Surrogate-model predictions

We ran estimated r2SCAN+rVV10 on a dimolybdenum nitride (001) [I41/amd]/strontium sulfide (100) [Fm-3m] stack (remark: this method failed a lab check: work of separation) and found that its work of separation is 1 J/m^2.